# Approximate values from a learned model for real and hypothetical materials

With ML-DFT-r2SCAN, we obtain for Sm3RhPd2In3 (P-62m) a position of the reflectivity dip of 547 nm.
With ML-DFT-r2SCAN, we obtain for WCuSi2 (P21/m) a position of the reflectivity dip of 555 nm.
Calculations on Sr2RhAuAs2 (P-6m2) with ML-DFT-r2SCAN yield a position of the reflectivity dip of 610 nm.
Calculations on Ag5SbSe6 (C2/m) with ML-DFT-r2SCAN yield a position of the reflectivity dip of 528 nm.
Calculations on ScPtGa5 (P4/mmm) with ML-DFT-r2SCAN yield a position of the reflectivity dip of 571 nm.
With ML-r2SCAN+rVV10, we obtain for LuHgN (C2/m) a position of the reflectivity dip of 475 nm.
With ML-DFT-r2SCAN, we obtain for HfZr15Sc4Pa5Ir3 (Cmmm) a position of the reflectivity dip of 475 nm.
Calculations on B6Cd2CO (P3c1) with ML-DFT-r2SCAN yield a position of the reflectivity dip of 496 nm.
Calculations on HfNbMoNi (F-43m) with ML-DFT-r2SCAN yield a position of the reflectivity dip of 447 nm.
Calculations on Sc4PtSiMn2 (P-6m2) with ML-DFT-r2SCAN yield a position of the reflectivity dip of 485 nm.
With ML-DFT-r2SCAN, we obtain for V9Fe3Co2Rh4 (P4/mmm) a position of the reflectivity dip of 508 nm.
Calculations on Mg6ZrBi (Amm2) with ML-DFT-r2SCAN yield a position of the reflectivity dip of 541 nm.